Machine-learning estimates for materials that may not exist (not first-principles results):

We ran ML-r²SCAN+rVV10 on monoclinic YAc5P6 in #12 and found that its me* is 0.193 m_e. We ran ML-r²SCAN+U on orthorhombic Ca(VO)2(AsO4)2 in #19 and found that its me* is 3.6 m_e. We ran ML-r²SCAN on orthorhombic Zn4Ta2O9 in #60 and found that its me* is 0.68 m_e. When Au(CO2)F in Cmcm is calculated with ML-r²SCAN+rVV10, the me* is 1.35 m_e. When triclinic FrRb6H7 in #2 is calculated with ML-r²SCAN+rVV10, the me* is 0.61 m_e. When RaTm2Se4 in Cmce is calculated with ML-r²SCAN, the me* is 0.45 m_e. When monoclinic LiMgAlSe3 in #9 is calculated with ML-r²SCAN, the me* is 0.28 m_e. When monoclinic V2Co3AsSe3Cl12O6 in #4 is calculated with ML-r²SCAN+U+rVV10, the me* is 28 m_e. When triclinic La36W5TeO72 in #2 is calculated with ML-r²SCAN, the me* is 6.4 m_e. When monoclinic Rb2Cu2US4 in #12 is calculated with ML-r²SCAN, the me* is 6.7 m_e. We ran ML-r²SCAN+U on trigonal ScCrTiO6 in #163 and found that its me* is 2.45 m_e. When tetragonal Cs8CrCu8Bi3S16 in #132 is calculated with ML-r²SCAN, the me* is 1.92 m_e. We ran ML-r²SCAN on tetragonal GaHf2TaO8 in #121 and found that its me* is 1.92 m_e. We ran ML-r²SCAN+U on cubic WF3 in #221 and found that its me* is 0.63 m_e. When Rb2SrAs2O6 in C2/m is calculated with ML-r²SCAN, the me* is 0.76 m_e. When monoclinic KPb2Cl5 in #14 is calculated with ML-r²SCAN+rVV10, the me* is 1.25 m_e.